Within ML-r2SCAN, InV2C (space group R-3m) is found to have a sunlight absorbed by an opaque piece of 45.8 %.
Within ML-r2SCAN, Cd2PdMg3 (space group P-3m1) is found to have a sunlight absorbed by an opaque piece of 19.8 %.
Within ML-r2SCAN, PtPdSi (space group P-62m) is found to have a sunlight absorbed by an opaque piece of 45.8 %.
Within ML-r2SCAN, Ga2Ta5Si (space group Cc) is found to have a sunlight absorbed by an opaque piece of 45.5 %.
Within ML-r2SCAN, NiGa7Zn6MgBa2 (space group Cmmm) is found to have a sunlight absorbed by an opaque piece of 32.3 %.
Within ML-r2SCAN+rVV10, Ba2CuAl (space group Amm2) is found to have a sunlight absorbed by an opaque piece of 47.3 %.
Within ML-r2SCAN, Al4Ti3Ta16Zr (space group C2/m) is found to have a sunlight absorbed by an opaque piece of 37.5 %.
Within ML-r2SCAN, Ga2Mn2YBa2 (space group R-3m) is found to have a sunlight absorbed by an opaque piece of 48.1 %.
Within ML-r2SCAN, ScGa3 (space group Cmmm) is found to have a sunlight absorbed by an opaque piece of 29.9 %.
Ca4SnRu4Rh3 (space group P3m1) was studied in ML-r2SCAN, where its sunlight absorbed by an opaque piece equals 38.2 %.
Within ML-r2SCAN, InZrZnMn (space group I-4m2) is found to have a sunlight absorbed by an opaque piece of 45.7 %.
Within ML-r2SCAN, In11La (space group I4_1/amd) is found to have a sunlight absorbed by an opaque piece of 17.8 %.